Surrogate-model predictions

* P63/m AcCl3(10-10) on Immm LiC(112): surrogate r²SCAN+rVV10 W_sep 0.4 J m⁻²
* P3̄m1 CaZn₂As₂(0001) deposited on F4̄3m ZnSe(111)A: surrogate r²SCAN+rVV10 W_sep 0.8 J m⁻²
* Cmcm YGe(111) deposited on Im3̄m Fe(110): surrogate r²SCAN+rVV10 W_sep 2.9 J m⁻²
* F-43m CuCl(110) on Pnma YCrO3(100): surrogate r²SCAN+rVV10 W_sep 1.1 J m⁻²
* P6₂22 TaGe₂(101̄0) deposited on I4/mmm Ba₂SnO₄(001): surrogate r²SCAN+rVV10 (remark: this method failed a lab check: work of separation) W_sep 1.7 J m⁻²
* Pm3̄m VTc(110) deposited on Fm3̄m CsF(100): surrogate r²SCAN+rVV10 (remark: this method failed a lab check: work of separation) W_sep 0.5 J m⁻²
* Cmcm ScGe(001) deposited on Fm3̄m Ag(100): surrogate r²SCAN+rVV10 W_sep 1.7 J m⁻²
* P2₁/m HfTe₃(001) deposited on Fm3̄m Fe₃Si(100): surrogate r²SCAN+rVV10 W_sep 2.2 J m⁻²
* P6̄m2 WN(0001) deposited on I4/m Hf₅Te₄(110): surrogate r²SCAN+rVV10 W_sep 3 J m⁻²
* I4/m Nb5Te4(100) on Fm-3m Cu(100): surrogate r²SCAN+rVV10 W_sep 0.9 J m⁻²
* Fm3̄m Au(111) deposited on Pm3̄m Sc₃InN(110): surrogate r²SCAN+rVV10 W_sep 2.8 J m⁻²
* Pbam Y4C5(010) on P63/mmc Hf3Al3C5(0001): surrogate r²SCAN+rVV10 W_sep 2.5 J m⁻²